These calculated values have been blurred a little, so none is exact.

The value we adopt for the approximate HSE06 impurity energy difference (In$_{0.25}$Ga$_{0.75}$N bulk minus GaN bulk) of Cl as an interstitial at the interface of In0.25Ga0.75N on GaN(0001) (2.85×10¹⁴ per cm²) is about -0.7 eV.
The value we adopt for the approximate r²SCAN upper bound to the energy barrier for 2D migration in the (1 0 0) plane of diffusion of zirconium-site tin via zirconium vacancies in monoclinic zirconium(IV) oxide (No. 14, -4 charge state) is 2.49 eV.
Going by approximate r²SCAN, the maximum saddle-point energy of jumps in which the solute moves for diffusion of boron-site aluminum via boron vacancies in zinc-blende boron nitride (No. 216, -3 charge state) should be 0.86 eV.
Evaluating the ideal work of separation (W$_{sep}$) for V$_2$AlC (0001)/Sb$_2$AsS$_2$ (20$\bar{1}$) (remark: this method failed a lab check: work of separation) with approximate r²SCAN+rVV10 gives 3.19 J m⁻².
For the pair binding energy (> 0 is attractive) for p-type limit, E$_F$ = E$_v$ of tin incorporated on the gallium sublattice paired with tellurium incorporated on the arsenic sublattice in gallium monoarsenide (GaAs), approximate HSE06 yields about -0.6 eV.
According to approximate HSE06, the (+/0) level relative to the valence band maximum for boron incorporated on the silicon sublattice paired with carbon incorporated on the oxygen sublattice in low quartz (silicon(IV) oxide) equals 3.82 eV.
This section concerns Zn substituting for Al or Ga at the AlAs/GaAs(001) interface (0.78×10¹⁴ cm⁻²), whose E$_{seg}$ (relative to bulk AlAs) in approximate r²SCAN is -0.2 eV.
For a system consisting of Ta migration by the interstitial mechanism in ZnO (P63mc, wurtzite, charge +3) (remark: In r2SCAN a form with the displaced host atom further from the guest, or the host further rearranged, lies up to 0.6 eV below the lowest compact form; In r2SCAN, at the highest saddle, a mostly filled level lies 0.18 eV above the host's conduction edge, so with that method's gap the defect may not hold this charge there), the approximate HSE06 migration barrier within the (0 0 1) plane is about 1.50 eV.
The predicted electron injection barrier for Au (001) bonded to β-gallia-structured Al$_2$O$_3$ (100), using approximate r²SCAN+rVV10 with HSE06 band edges, is about 3.4 eV.
[approximate r²SCAN] The lowest total energy found for defects 4.56 Å apart minus that of the nearest pair in the -2 charge state for gallium incorporated on the zirconium sublattice paired with scandium incorporated on the zirconium sublattice in monoclinic zirconium(IV) oxide is 0.02 eV.
Note on F on O's site next to interstitial F in monoclinic ZrO2 (P21/c) (remark: F_O–F_i can rearrange into a lower defect; F_i can rearrange into a lower defect): pair binding energy (> 0 is attractive) for (F$_\text{O}$–F$_\text{i}$)$^{0}$ formed from F$_\text{O}^{+}$ + F$_\text{i}^{-}$ with approximate PBE0 is about 0.82 eV.
